These calculated values have been blurred a little, so none is exact.

The segregation energy from bulk Ge that approximate DFT-r2SCAN assigns to the GaAs/Ge(110) heterojunction with Sb replacing an interfacial Ge atom (incorporated dose: 1.46x10^14 at/cm2) is 0.0 eV.
This section concerns C_As at the Al0.25Ga0.75As/GaAs(001) interface (incorporated dose: 1.56x10^14 at/cm2), whose dopant energy at the interface relative to that in bulk Al0.25Ga0.75As in approximate DFT-r2SCAN is -0.09 eV.
In approximate DFT-HSE06, the segregation energy from bulk Si associated with an interfacial Te_Ge or Te_Si defect in the Si0.5Ge0.5/Si(110) heterostructure (incorporated dose: 1.19x10^14 at/cm2) (remark: the alloy is an ordered stand-in) is about -0.1 eV.
The predicted dopant energy at the interface relative to that in bulk GaAs for Bi_As at the In0.25Ga0.75As/GaAs(001) interface (incorporated dose: 1.56x10^14 at/cm2), using approximate DFT-HSE06, is 0.03 eV.
Our approximate DFT-r2SCAN estimate of the dopant energy at the interface relative to that in bulk GaN for Si_Al or Si_Ga at the AlN/GaN(0001) interface (incorporated dose: 0.71x10^14 at/cm2) is about 0.35 eV.
The approximate DFT-HSE06 result for the segregation energy from bulk Ge of N substituting for Ge or Si at the Ge/Si(110) heterointerface (incorporated dose: 1.59x10^14 at/cm2) (remark: another sort of site lies lower) is -0.6 eV.
Within approximate DFT-r2SCAN, the segregation energy from bulk Si for Zn in place of Si at the interface of GaP on Si(001) (1.69×10¹⁴ per cm²) comes to about -1.0 eV.
Going by approximate DFT-r2SCAN, the dopant energy at the interface relative to that in bulk GaN for Cd_Ga or Cd_In at the In0.25Ga0.75N/GaN(0001) interface (incorporated dose: 2.85x10^14 at/cm2) (remark: a nearly equal site gives another shift) should be -0.29 eV.
Entry for Mg in place of Ge or Si at the interface of Si on Si0.75Ge0.25(001) (0.83×10¹⁴ per cm²) (remark: the alloy is an ordered stand-in): approximate DFT-r2SCAN segregation energy from bulk Si = about -0.2 eV.
When Al in place of Ge or Si at the interface of Si on Si0.75Ge0.25(001) (1.66×10¹⁴ per cm²) (remark: the alloy is an ordered stand-in) is treated with approximate DFT-r2SCAN, the segregation energy from bulk Si is about -0.2 eV.
For B_Al or B_Ga at the AlN/GaN(0001) interface (incorporated dose: 2.85x10^14 at/cm2), the dopant energy at the interface relative to that in bulk GaN at the approximate DFT-r2SCAN level of theory is 0.00 eV.
We consider an interfacial P_Ge or P_Si defect in the Si0.5Ge0.5/Si(111) heterostructure (incorporated dose: 1.95x10^14 at/cm2) (remark: the alloy is an ordered stand-in), for which the approximate DFT-r2SCAN segregation energy from bulk Si is about 0.0 eV.
The dopant energy at the interface relative to that in bulk Si0.75Ge0.25 for an interfacial B_Ge or B_Si defect in the Si0.75Ge0.25/Si(001) heterostructure (incorporated dose: 0.84x10^14 at/cm2) (remark: the alloy is an ordered stand-in), according to approximate DFT-r2SCAN, is 0.01 eV.
Entry for interstitial Cl at the Si0.75Ge0.25/Si(110) interface (incorporated dose: 0.6x10^14 at/cm2) (remark: the alloy is an ordered stand-in): approximate DFT-r2SCAN dopant energy at the interface relative to that in bulk Si0.75Ge0.25 = about 0.0 eV.
This section concerns Bi_As or Bi_P at the In0.5Al0.5As/InP(001) interface (incorporated dose: 0.72x10^14 at/cm2), whose dopant energy at the interface relative to that in bulk InP in approximate DFT-r2SCAN is -0.06 eV.
The approximate DFT-r2SCAN prediction for the dopant energy at the interface relative to that in bulk GaN of Be in place of Al or Ga at the interface of AlN on GaN(0001) (2.85×10¹⁴ per cm²) is -0.06 eV.
Based on approximate DFT-HSE06, the dopant energy at the interface relative to that in bulk InP for Be in place of Ga or In at the interface of In0.5Ga0.5As on InP(001) (1.43×10¹⁴ per cm²) is estimated at -0.3 eV.
In the approximate DFT-r2SCAN description of Cl as an interstitial at the interface of Al0.5Ga0.5As on GaAs(001) (1.56×10¹⁴ per cm²), the dopant energy at the interface relative to that in bulk Al0.5Ga0.5As is about -0.02 eV.
